Crystal  Symmetry  Case  Method  Remark  Result
monoclinic YRh2Sb  P21/m  -  ML-DFT (r2SCAN)  -  free-carrier plasma frequency 3.3 eV
Rh2W3Ge3  I4cm  (310) surface  ML-DFT (r2SCAN)  -  surface formation energy 1.7 J m-2
Na2TaNbSe4  P-6m2  -  ML-DFT (r2SCAN)  -  formation energy from the elements -1.2 eV atom⁻¹
GaSnO4  I41md  (100) surface  ML-DFT (r2SCAN)  -  surface formation energy 0.8 J m-2
trigonal Ba3SrSb2O9  P-3m1  -  ML-DD-RSH-CAM with spin-orbit coupling  -  predicted energy band gap 4.5 eV
tetragonal YbCu2Si2 (103)  I4/mmm  -  ML-DFT (r2SCAN)  -  surface formation energy 1.4 J m-2
Rh2S3  P-31c  at 300 K  ML-DFT (r2SCAN)  -  phonon thermal conductivity of the isotopically pure crystal 18 W/mK
orthorhombic Mn5Si4  Pnma  -  ML-DFT (PBEsol)  -  room-temperature resistivity 111 μΩ·cm
orthorhombic FeSe2 (101)/hexagonal MoTe2 (0001)  -  -  ML-r2SCAN+rVV10  this method failed a lab check  W_sep 0.4 J m-2
tetragonal Pd5MgAs  P4/mmm  -  ML-DFT (PBEsol)  -  room-temperature resistivity 9 μΩ·cm
hexagonal AlSb (11-20)  P63mc  from the bulk band edges  ML-hybrid DFT (HSE06)  -  VBM depth below vacuum 5.1 eV
Gd4Cl3  R-3m  (0001) surface  ML-DFT (r2SCAN)  -  work function 3.5 eV